Approximate values: calculated results with some random noise added.

Going by approximate HSE06 hybrid DFT, the pair binding energy (isolated defects minus complex) for neutral defects for Al on Si's site next to N on O's site in Si2N2O (Cmc21) should be 0.2 eV.
For a Cd-on-Ga substitution adjacent to a Zn-on-Ga substitution (Cd(Ga)–Zn(Ga)) in GaP, the pair binding energy (isolated defects minus complex) for neutral defects expected from approximate HSE06 hybrid DFT is about 0.4 eV.
The approximate HSE06 hybrid DFT functional places the pair binding energy (isolated defects minus complex) for neutral defects for antisite C on the Si sublattice adjacent to an interstitial N atom (C(Si)–N(i)) in 4H-SiC (remark: C_Si–N_i(0) can rearrange into a lower defect; C_Si–N_i can rearrange into a lower defect; N_i can rearrange into a lower defect) at 1.78 eV.
Entry for C on N's site next to O on N's site in Si2N2O (Cmc21) (remark: C_N–O_N(0) has rearranged away from the named sites): approximate HSE06 hybrid DFT pair binding energy (isolated defects minus complex) for neutral defects = 3.5 eV.
Modelling N on O's site next to Zn on Al's site in alpha-Al2O3 (R-3c) with approximate HSE06 hybrid DFT, one finds that the pair binding energy (isolated defects minus complex) for neutral defects is 1.75 eV.
The value we adopt for the approximate HSE06 hybrid DFT pair binding energy (isolated defects minus complex) for neutral defects of F on O's site next to a vacancy of In in bixbyite In2O3 (Ia-3) is 1.56 eV.
The approximate HSE06 hybrid DFT number for the pair binding energy (isolated defects minus complex) for neutral defects of a N-on-Se substitution adjacent to an interstitial H atom (N(Se)–H(i)) in 2H-WSe2 is about 3.05 eV.
Question: For a Ti-on-Hf substitution adjacent to an interstitial N atom (Ti(Hf)–N(i)) in monoclinic HfO2 (P21/c, monoclinic) (remark: Ti_Hf–N_i can rearrange into a lower defect; N_i can rearrange into a lower defect), what is the pair binding energy (isolated defects minus complex) for neutral defects in approximate HSE06 hybrid DFT? Answer: 0.9 eV.
Using approximate HSE06 hybrid DFT, we find that the pair binding energy (isolated defects minus complex) for neutral defects for a N-on-C substitution adjacent to a S-on-C substitution (N(C)–S(C)) in 4H-SiC is 0.4 eV.
